Surrogate-model predictions

compound	functional	remark	result
Cmcm TiSi2(010) on a R3m InSe(0001) substrate	ML-predicted r²SCAN+rVV10	this method failed a lab check: work of separation	work of interfacial separation 1.05 J/m^2
Cmcm ScSi(001) on a Fm-3m CaS(100) substrate	ML-predicted r²SCAN+rVV10	this method failed a lab check: work of separation	work of interfacial separation 0.66 J/m^2
P-3m1 Ta2C(10-10) on a C2/c CaGa4O7(100) substrate	ML-predicted r²SCAN+rVV10	this method failed a lab check: work of separation	work of interfacial separation 3.26 J/m^2
Fm-3m Rh(111) on a F-43m CuBr(110) substrate	ML-predicted r²SCAN+rVV10	this method failed a lab check: work of separation	work of interfacial separation 1.35 J/m^2
P-31c Ti3O(10-11) on P63/mmc Nb2AlC(0001)	ML-predicted r²SCAN+rVV10	-	work of interfacial separation 4.08 J/m^2
Pm-3n Cr3Si(110) on a Pm-3m NdCd(110) substrate	ML-predicted r²SCAN+rVV10	-	work of interfacial separation 3.42 J/m^2
P-3m1 SrZn2P2(0001) on a Pnnm InS(010) substrate	ML-predicted r²SCAN+rVV10	-	work of interfacial separation 0.73 J/m^2
W(110)/MgCO3(10−14) (calcite structure) stack	ML-predicted r²SCAN+rVV10	this method failed a lab check: a work of adhesion's change between two substrates	work of separation (WoS) 0.79 J/m^2
Pm-3m Ni3Si(110) on P6222 NbGe2(10-10)	ML-predicted r²SCAN+rVV10	-	work of interfacial separation 4.27 J/m^2
Pmmn RuB2(100) on a Fm-3m Mg2Sn(111) substrate	ML-predicted r²SCAN+rVV10	this method failed a lab check: work of separation	work of interfacial separation 1.8 J/m^2
Cmc21 MoP2(010) on C2/m Ca3V2O8(201)	ML-predicted r²SCAN+rVV10	this method failed a lab check: work of separation	work of interfacial separation 0.57 J/m^2
Cmce Bi2TeO6(110) on an I-42d AgAlSe2(110) substrate	ML-predicted r²SCAN+rVV10	-	work of interfacial separation 1.21 J/m^2
Co(0001)/MoN(0001) (δ-MoN structure) stack	ML-predicted r²SCAN+rVV10	this method has passed no lab check, and failed one on pairs that react	work of separation (WoS) 3.57 J/m^2
Re(0001) on Ti2N(111) (anti-rutile structure)	ML-predicted r²SCAN+rVV10	this method has passed no lab check, and failed one on pairs that react	work of separation (WoS) 3.95 J/m^2
I4/mmm TiH2(112) on a C2/m As2Te3(100) substrate	ML-predicted r²SCAN+rVV10	this method failed a lab check: work of separation	work of interfacial separation 0.7 J/m^2
R-3c LaAlO3(01-12) on a Fm-3m CaO(100) substrate	ML-predicted r²SCAN+rVV10	-	work of interfacial separation 0.81 J/m^2
Fm-3m Rh(100) on a Fm-3m Mg2Si(111) substrate	ML-predicted r²SCAN+rVV10	this method failed a lab check: work of separation	work of interfacial separation 3.49 J/m^2
CoAl(110)/Zr-terminated ZrB2(0001) (aluminium diboride structure) stack	ML-predicted r²SCAN+rVV10	this method has passed no lab check, and failed one on pairs that react	work of separation (WoS) 4.47 J/m^2
P63/mmc Ta3AlC2(0001) on a Pnma SrRuO3(100) substrate	ML-predicted r²SCAN+rVV10	-	work of interfacial separation 3.46 J/m^2
Fm-3m Ir(111) on a R-3c Ni3C(10-14) substrate	ML-predicted r²SCAN+rVV10	-	work of interfacial separation 4.41 J/m^2
I41/amd Sn(110) on an Immm Na2PtO2(001) substrate	ML-predicted r²SCAN+rVV10	this method failed a lab check: work of separation	work of interfacial separation 0.48 J/m^2
Pm-3m ScPd3(110) on an Im-3m W(111) substrate	ML-predicted r²SCAN+rVV10	-	work of interfacial separation 4.71 J/m^2
Pm-3m ThRh3(100) on F-43m TmNiSb(100)	ML-predicted r²SCAN+rVV10	this method failed a lab check: work of separation	work of interfacial separation 3.55 J/m^2
Im-3m W(110) on a Fm-3m ZrB12(100) substrate	ML-predicted r²SCAN+rVV10	-	work of interfacial separation 5.08 J/m^2